# Output of a DFT surrogate for possibly hypothetical materials (not first-principles results)

We ran ML-r2SCAN+rVV10 on InZrS2 (space group R-3m) (remark: without LO-TO splitting) and found that its highest phonon wavenumber at q = 0 (without LO–TO splitting) is 328 cm^-1. When SiN$_{2}$O$_{7}$ (space group Pc, #7) is calculated with ML-DFT (r2SCAN), the high-frequency relative permittivity is 2.38. We ran ML-r2SCAN+rVV10 on a 1T-TaS$_{2}$ contact to h-BN monolayer and found that its work of adhesion W$_{adh}$ for rigid separation is 0.28 J/m^2. When Zn$_{6}$AuCo$_{5}$ (space group Immm, #71) is calculated with ML-DFT (r2SCAN), the predicted VBM–CBM gap is 0.00 eV. We ran ML-DFT (r2SCAN) on BeCdTe$_{2}$ (space group P$\bar{4}$m2, #115) and found that its ε(0) is 9.9. We ran ML-DFT (r2SCAN) on Cs3SrTi2CuPdO9 (space group P21/c) and found that its enthalpy of formation is -2.28 eV atom⁻¹. When the ScNi$_{2}$Ga/GaSb(110) metal-semiconductor junction is calculated with ML-DFT (r2SCAN), the γ$_{int}$ is 0.29 J/m^2. When amorphous Ti44Nb32Zr24 oxide is calculated with ML-r2SCAN+rVV10 (remark: a learned potential made the glass), the energy of formation ΔE$_{f}$ is -3.23 eV atom⁻¹. We ran ML-r2SCAN+rVV10 with HSE06 band edges on a tetragonal WSi$_{2}$(110)/orthorhombic GeSe(100) stack (remark: this method failed a lab check) and found that its barrier height Φ$_{Bn}$ is 0.53 eV. We ran ML-hybrid DFT (HSE06) on RuNi$_{3}$Al$_{2}$As$_{4}$ (space group Pm, #6) and found that its predicted VBM–CBM gap is 0.00 eV. We ran ML-DFT (r2SCAN) on AuCo$_{3}$GdB(0001) (space group P6/mmm, #191) and found that its surface formation energy is 1.73 J/m^2. We ran ML-r2SCAN+rVV10 on a film of trigonal CaI$_{2}$(0001) on tetragonal HgCdTe$_{2}$(112) [zincblende (110)] (remark: this method failed a lab check) and found that its separation work is 0.15 J/m^2. When the BiScO$_{3}$/NaNbO$_{3}$ interface, strained to K$_{0.5}$Na$_{0.5}$TaO$_{3}$ (001) is calculated with an ML model of a dielectric-dependent hybrid+SOC (remark: this method failed a lab check), the valence band offset of BiScO$_{3}$ with respect to NaNbO$_{3}$ is 0.77 eV. We ran ML-DFT (r2SCAN) on ZnCo$_{3}$Cs$_{2}$As$_{4}$ (space group P$\bar{1}$, #2) and found that its bulk modulus K is 32.3 GPa. When amorphous strontium yttrium oxide (Sr$_{0.61}$Y$_{0.39}$O$_{1.195}$) is calculated with ML-r2SCAN+rVV10 (remark: a learned potential made the glass), the mass density (ρ) is 4.61 g/cm3. When amorphous magnesium silicon barium oxide (Mg$_{0.47}$Si$_{0.46}$Ba$_{0.07}$O$_{1.46}$) is calculated with ML-r2SCAN+rVV10 (remark: a learned potential made the glass), the mass density (ρ) is 3.02 g/cm3. When In$_{5}$Li$_{6}$As(021) (space group C2/m, #12) is calculated with ML-DFT (r2SCAN), the electron work function is 3.49 eV. When the (211) surface of CrRu4Ga2Al (space group P4/mmm) is calculated with ML-DFT (r2SCAN), the electron work function is 4.50 eV. When amorphous Y55Zn45 oxide is calculated with ML-r2SCAN with HSE06's shift (remark: a learned potential made the glass; this method failed a lab check), the predicted Tauc band gap is 3.80 eV. When Cr$_{5}$Sc$_{2}$B$_{3}$(110) (space group P4/mbm, #127) is calculated with ML-DFT (r2SCAN), the surface formation energy is 2.20 J/m^2. When Pm-3m TaIr3(100) on Fm-3m Mg2Sn(111) is calculated with ML-r2SCAN+rVV10 with HSE06 band edges (remark: this method failed a lab check), the barrier height Φ$_{Bn}$ is -0.05 eV. We ran ML-hybrid DFT (HSE06) on amorphous silicon aluminum yttrium oxide (Si$_{0.63}$Al$_{0.18}$Y$_{0.19}$O$_{1.815}$) (remark: a learned potential made the glass) and found that its predicted bandgap with tail states is 5.84 eV. We ran ML-DFT (r2SCAN) on amorphous Bi$_{36.1}$P$_{6.3}$Li$_{6.3}$O$_{7.7}$N$_{43.6}$ (remark: a learned potential made the glass) and found that its zero-frequency dielectric constant is 25.5. When amorphous Hf38Zr33Ti29 oxide is calculated with ML-r2SCAN with HSE06's shift (remark: a learned potential made the glass; this method failed a lab check), the predicted Tauc band gap is 4.34 eV.